Learned estimates of DFT results for materials that may not exist:

Within ML-r2SCAN+rVV10 with HSE06 band edges, copper(001)/hafnium germanate (112) is found to have an electron Schottky barrier of 2.8 eV.
Hf(0001) on AlF3(01−12) (rhombohedral trifluoride structure) was studied in ML-r2SCAN+rVV10 with HSE06 band edges, where its electron Schottky barrier equals 2.8 eV.
Within ML-r2SCAN+rVV10 with HSE06 band edges, scandium trialuminide (111)/SrO-ended strontium titanate (001) is found to have an electron Schottky barrier of 0.2 eV.
Within ML-r2SCAN+rVV10 with HSE06 band edges, W(110) on ZrO2(101) (tetragonal zirconia structure) is found to have an electron Schottky barrier of 1.6 eV.
Within ML-r2SCAN+rVV10 with HSE06 band edges, palladium(001)/zinc fluoride (110) is found to have an electron Schottky barrier of 1.8 eV.
molybdenum(110)/strontium molybdate (112) was studied in ML-r2SCAN+rVV10 with HSE06 band edges, where its electron Schottky barrier equals 0.8 eV.
silver(001)/4H-type silicon carbide (11−20) was studied in ML-r2SCAN+rVV10 with HSE06 band edges, where its electron Schottky barrier equals 1.5 eV.
lead(111)/BaO-ended barium titanate (001) was studied in ML-r2SCAN+rVV10 with HSE06 band edges, where its electron Schottky barrier equals 1.9 eV.
Hf(0001) on AlPO4(10−12) (berlinite structure) was studied in ML-r2SCAN+rVV10 with HSE06 band edges, where its electron Schottky barrier equals 2.6 eV.
Cu(001) on LaPO4(001) (monazite structure) was studied in ML-r2SCAN+rVV10 with HSE06 band edges, where its electron Schottky barrier equals 3.1 eV.
tin(100)/zinc oxide (10−10) was studied in ML-r2SCAN+rVV10 with HSE06 band edges, where its electron Schottky barrier equals -0.2 eV.
Al(001) on SiO2(001) (α-cristobalite structure) was studied in ML-r2SCAN+rVV10 with HSE06 band edges, where its electron Schottky barrier equals 2.8 eV.
CuPd(110)/zinc fluoride (100) was studied in ML-r2SCAN+rVV10 with HSE06 band edges, where its electron Schottky barrier equals 1.7 eV.
nickel(001)/beryllium aluminate (101) was studied in ML-r2SCAN+rVV10 with HSE06 band edges, where its electron Schottky barrier equals 4.6 eV.
CuPd(110)/barium oxide (001) was studied in ML-r2SCAN+rVV10 with HSE06 band edges, where its electron Schottky barrier equals 1.8 eV.
Within ML-r2SCAN+rVV10 with HSE06 band edges, titanium aluminide (101)/Al$_2$SiO$_5$(101) is found to have an electron Schottky barrier of 2.4 eV.